{"compound": "FeMoO4", "space_group": "P21/c, no. 14", "method": "ML-r2SCAN+U, with HSE06's ε∞", "static dielectric constant": 23.8}
{"compound": "Sr3Cr2O8", "space_group": "Cmc21, no. 36", "method": "ML-r2SCAN+U and HSE06", "static dielectric constant": 13.1}
{"compound": "PaNb2SbO10", "space_group": "P-1, no. 2", "method": "ML-DFT-r2SCAN", "static dielectric constant": 27.6}
{"compound": "RaTe3As4O17", "space_group": "P21/m, no. 11", "method": "ML-DFT-r2SCAN", "static dielectric constant": 13.4}
{"compound": "Rb2B2Se3S", "space_group": "C2, no. 5", "method": "ML-r2SCANh", "static dielectric constant": 6.7}
{"compound": "BaSr2CaTe4", "space_group": "R-3", "method": "ML-HSEsol", "static dielectric constant": 11.0}
{"compound": "Na2Pa2Ta2O11", "space_group": "C2/c", "method": "ML-r2SCAN+U, with HSE06's ε∞", "static dielectric constant": 23.9}
{"compound": "CsSnBi", "space_group": "Cmc21, no. 36", "method": "ML-DFT-r2SCAN", "static dielectric constant": 18.3}
{"compound": "RbMgSb", "space_group": "P21/m, no. 11", "method": "ML-r2SCAN and r2SCAN+rVV10", "static dielectric constant": 10.5}
{"compound": "Sc2Si2O7", "space_group": "P21/c", "method": "ML-DFT-r2SCAN", "static dielectric constant": 10.3}
{"compound": "Y2SiO5", "space_group": "C2/c, no. 15", "method": "ML-DFT-HSE06", "static dielectric constant": 10.8}
{"compound": "TlGd7Mo12O48", "space_group": "Cm, no. 8", "method": "ML-DFT-r2SCAN", "static dielectric constant": 8.9}
{"compound": "Mn3FeCuF11", "space_group": "C2/c, no. 15", "method": "ML-r2SCAN+U and HSE06", "static dielectric constant": 8.6}
{"compound": "SrZnAs2O7", "space_group": "P-1, no. 2", "method": "ML-r2SCAN+U and HSE06", "static dielectric constant": 10.0}
{"compound": "LiCa2CuSeS2", "space_group": "R-3m", "method": "ML-DFT-r2SCAN", "static dielectric constant": 11.8}
{"compound": "CaLa2Y2Ti4O15", "space_group": "P31c", "method": "ML-DFT-r2SCAN", "static dielectric constant": 78}